Properties predicted by machine learning (not simulated directly)

YSb(100) grown on Nb2C(201) | ML-r2SCAN+rVV10 | minimum atom–atom distance between film and substrate 2.4 Å
MgCu5Ag4 (space group P4/mmm) | ML-r2SCAN meta-GGA | longitudinal wave speed cL 4.2 km/s
Mo3Al4Si2 (space group C2) | ML-r2SCAN meta-GGA | imaginary permittivity ε″ at 633 nm 14
CuCo2S4 (space group P4/nmm) | ML-r2SCAN+rVV10 | specific heat capacity at constant volume cV (T = 298 K) 0.49 kJ/(kg K)
AgScP2Se6 (space group P-31c), Cl_Se, optimal growth conditions for forming the defect | ML-r2SCAN+rVV10 with HSE06 band edges (remark: further charges may be stable) | formation energy at the VBM for charge state 0 1.3 eV
YCr6CuNi14Mo (space group Pnma) | ML-r2SCAN meta-GGA | width of the photon-energy range with hyperbolic dispersion 0.00 eV
Ba8TeO7 (space group F-43m), O_Ba, optimal growth conditions for forming the defect | ML-r2SCAN with HSE06 band edges (remark: further charges may be stable) | formation energy at the VBM for charge state -1 3.5 eV
Tl2SrThSe4 (space group P2/m) | ML-r2SCAN+rVV10 | E_CB2 − E_CB1 0.2 eV
Sn2As2Se5 (space group P-3m1) | ML-r2SCAN+rVV10 | vibrational free energy F_vib at T = 298 K -57 meV/atom
Bi2IrO6 (space group Pma2) | ML-r2SCAN meta-GGA | bulk-to-shear modulus ratio 1.9
Y3Cu2Ga (space group P-3m1) | ML-r2SCAN meta-GGA | unscreened Drude ħω_p 3.2 eV
Li2ZnSiSe3S (space group Cm) | ML-r2SCAN meta-GGA | largest longitudinal piezoelectric stress constant 0.2 C/m²